# Neural-network predictions for materials that may not exist

ML-r²SCAN gives Y3Mg6Al3Ga2Cu2Rh2 in #187 a plasma energy of 3.9 eV. ML-r²SCAN gives SrPtPdIn5 in #44 a plasma energy of 4.7 eV. ML-r²SCAN predicts that Ba2Zr6Sc8Co3Ir5Au3 in #8 has a plasma energy of 2.0 eV. ML-r²SCAN predicts that Mn3Mo8Ir4Rh15 in #63 has a plasma energy of 3.3 eV. ML-r²SCAN gives TiPd4Zn2In in #82 a plasma energy of 3.8 eV. ML-r²SCAN gives BeFe3Cu5Ag in P3 a plasma energy of 5.0 eV. ML-r2SCAN+rVV10 predicts that Al6S5 in #12 has a plasma energy of 2.3 eV. ML-r²SCAN predicts that CaScGa2Al2 in R-3 has a plasma energy of 3.7 eV. ML-r²SCAN gives ScZrFeIr in #216 a plasma energy of 3.4 eV. ML-r²SCAN gives Mg5In3 in #79 a plasma energy of 6.5 eV. ML-r²SCAN predicts that TiSiTe in #71 has a plasma energy of 2.9 eV. ML-r²SCAN gives DyNiZn in #189 a plasma energy of 3.8 eV. ML-r²SCAN predicts that V6CaGe in #7 has a plasma energy of 1.6 eV. ML-r2SCAN, from the Fermi surface gives Hf3Zr4Ta3Co6 in #63 a mean plasma energy ħω_p of 2.3 eV. ML-r²SCAN predicts that TaZnPtCu in F-43m has a plasma energy of 2.4 eV. ML-r2SCAN, from the Fermi surface gives Zn7SiPd8 in #225 a mean plasma energy ħω_p of 6.2 eV. ML-r²SCAN predicts that Nb3V2W4 in #164 has a plasma energy of 6.1 eV. ML-r²SCAN gives PtInGa4 in #11 a plasma energy of 5.6 eV. ML-r²SCAN gives MgInCoRh4 in #42 a plasma energy of 3.8 eV. ML-r²SCAN gives Mn8Cr4Ni27Ir9 in #123 a plasma energy of 3.1 eV. ML-r²SCAN predicts that Sc12Mo3Pd12Ru3Se2 in #123 has a plasma energy of 3.2 eV. ML-r²SCAN predicts that Y3SeTe2 in #164 has a plasma energy of 4.6 eV. ML-r²SCAN gives Ba2Ag6Zn in P-3m1 a plasma energy of 4.1 eV. ML-r²SCAN predicts that Th2IrZn in #11 has an intraband plasma energy at the r2SCAN level of 3.8 eV.